Estimates, from a fitted model

For each compound: ML-estimated bulk modulus [GPa]; ML-estimated formation enthalpy [eV/atom]; ML-estimated Debye temperature [K]; ML-estimated coefficient of thermal conductivity [W/(m K)]
Au0.1Pd0.9Te2: 63 -0.29 210 15
Fe0.04Pt0.96 intermetallic: 289 0.00 240 43
H2 Mn1 O5 Se1: 37.6 -1.2 330 1.7
BeCr2Se4: 77 -0.79 310 3.6
RbCa3Br7: 16.4 -2.3 160 0.80
tantalum germanide Ta3Ge (#223): 199 -0.23 260 12
Tl0.99K0.01Pt2S3: 43.3 -0.42 160 3.2
GaH: 23.9 0.00 290 10
CeIrSn5: 85 -0.53 220 13
nickel nitride Ni7N3: 208 0.02 420 21
Ti0.21V0.79 intermetallic: 150 -0.05 340 15
C4 Sc4 Si1: 144 -0.72 670 17
Lu2 S5 Ti1: 82 -1.9 310 1.6
Fe2SeO2 (R-3m): 92 -1.1 340 4.2
Si2Cu: 112 0.00 480 30
KV3 intermetallic: 43.4 0.21 240 13
LiCo2 intermetallic: 102 0.02 390 35
IrCrMnAl: 185 -0.42 400 10
Ni2Mo3N0.5C0.5: 339 -0.16 500 10
As1 Er1 O4: 144 -2.7 440 9
Fe2.925Ca0.077Sr0.0041Mg0.069Al1.9Si3O12: 178 -2.8 710 4.3
Ba3Al2H12: 35.2 -0.46 330 3.2
chromium(III) arsenate: 93 -1.8 540 9
iron magnesium oxide Fe0.49Mg0.51O (#225): 155 -2.3 620 8
Al1 C1 N7 Nd2 Zr4: 187 -1.7 540 6.8
Fe4 P4 Rb1 Yb1: 68 -0.73 340 4.2
Al3 B4 Pr1 Se12: 36.6 -0.80 230 1.2
Ni0.1Ti1.9B3 (Cmcm): 230 -1.0 1000 51
B6 N1: 218 -0.38 1400 66
TaAl2 intermetallic: 152 -0.27 420 22
Fe1 H6 O6 Si1: 68 -1.6 550 2.2
C1 Cr2 O1: 214 -0.9 640 12